# Predictions of a model fitted to DFT for materials that may not exist (not first-principles results)

ML-r2SCAN predicts that Mg8WO4(SO4)7 (Cmm2) (remark: without LO-TO splitting) has a highest zone-center phonon frequency of 1290 cm⁻¹.

ML-r²SCAN+D4 predicts that Cs2Cd2O3 (C2/m) (remark: without LO-TO splitting) has a highest zone-center phonon frequency of 536 cm⁻¹.

ML-HSE06 predicts that Ta2VN5 (P-1) has an estimated band gap of 1.78 eV.

an ML model of the study of adsorption in HSE06 (starting from r²SCAN's structures) gives the WMoRuPt (001) surface (Pmmm) an adsorption energy of N by HSE06 of -1.46 eV.

an ML model of a learned potential predicts that melt-quenched amorphous Si0.59La0.28Al0.07Ti0.06O1.82 has a density of 3.56 g/cm³.

ML-r2SCAN gives Ca2Sc3Al (P63/mmc) a shear modulus of 26.3 GPa.

ML-r2SCAN predicts that a single chromium impurity atom in Pt (platinum) (Fm-3m) has a heat of solution from its element of -1.54 eV.

ML-r2SCAN gives Zn3Cr12InGaS24 (P1) (remark: without LO-TO splitting) a highest zone-center phonon frequency of 391 cm⁻¹.